Estimates for ideal, clean interfaces

Compound; Method; Remark; Interfacial work of separation [J/m²]
Im-3m Fe(111) on Cmce Ga(001); surrogate r2SCAN+rVV10; -; 3.3
PtSe2(0001) (P-3m1)/Ca2PI(0001) (R-3m) junction; surrogate r2SCAN+rVV10; this method failed a lab check: work of separation; 0.2
Hf2Te(001) (C2/m)/TlF3(010) (Pnma) junction; surrogate r2SCAN+rVV10; this method failed a lab check: work of separation; 4.5
TaN(100) (Fm-3m)/CuAu(110) (P4/mmm) junction; surrogate r2SCAN+rVV10; -; 2.3
VP(10-10) (P6_3/mmc)/Fe3Al2Si4(001) (Cmcm) junction; surrogate r2SCAN+rVV10; -; 3.4
Ge(100) (Fd-3m)/InGaSb2(001) (P-4m2) [zincblende (100)] junction; surrogate r2SCAN+rVV10; -; 1.4
AuZn(100) (Pm-3m)/Cu2SnTe3(010) (Imm2) junction; surrogate r2SCAN+rVV10; -; 1.1
Pm-3n Nb3Pt(111) on P-3m1 SnS2(0001); surrogate r2SCAN+rVV10; this method failed a lab check: work of separation; 3.9
TaVO5(101) (Pnma)/Bi2O2Se(112) (I4/mmm) junction; surrogate r2SCAN+rVV10; -; 0.5
NiAl(110) on a Ca-terminated CaSnO3(010) substrate; surrogate r2SCAN+rVV10; this method failed a lab check: a work of adhesion's change between two substrates; 1.1
P-3m1 PtSe2(0001) on Immm Na2PtO2(001); surrogate r2SCAN+rVV10; this method failed a lab check: work of separation; 0.5
V6C5(0001) (P3_112)/PtIn2(111) (Fm-3m) junction; surrogate r2SCAN+rVV10; -; 2.2
Pt(111) (Fm-3m)/Li2ZrF6(10-11) (P-31m) junction; surrogate r2SCAN+rVV10; this method failed a lab check: work of separation; 0.4
Sc5Si3(10-10) (P6_3/mcm)/Pd2B(101) (Pnnm) junction; surrogate r2SCAN+rVV10; -; 3.6
TaC(100) (Fm-3m)/CaMg2Sb2(10-11) (P-3m1) junction; surrogate r2SCAN+rVV10; this method failed a lab check: work of separation; 0.8
P21/c Bi2O3(10-1) on I4/mmm Sr2ZnN2(001); surrogate r2SCAN+rVV10; -; 0.8
ZrSi(010) (Cmcm)/ZrNi3(10-10) (P6_3/mmc) junction; surrogate r2SCAN+rVV10; -; 4.1
NbIr(101) (P4/mmm)/InP(110) (F-43m) junction; surrogate r2SCAN+rVV10; this method failed a lab check: work of separation; 2.4
Nb3Au(110) (Pm-3n)/ThRh3(110) (Pm-3m) junction; surrogate r2SCAN+rVV10; -; 5.6
LuNbO4(110) (C2/c)/BeO(11-20) (P6_3mc) junction; surrogate r2SCAN+rVV10; -; 1.1
SrMg(100) (Pm-3m)/LiPd(10-10) (P-6m2) junction; surrogate r2SCAN+rVV10; -; 2.8
WP2(010) (Cmc2_1)/Cu3PSe4(010) (Pmn2_1) junction; surrogate r2SCAN+rVV10; this method failed a lab check: work of separation; 0.6
YSi(010) (Cmcm)/Ru(10-10) (P6_3/mmc) junction; surrogate r2SCAN+rVV10; -; 4.2
TaB2(10-11) (P6/mmm)/ScPt3(111) (Pm-3m) junction; surrogate r2SCAN+rVV10; -; 3.5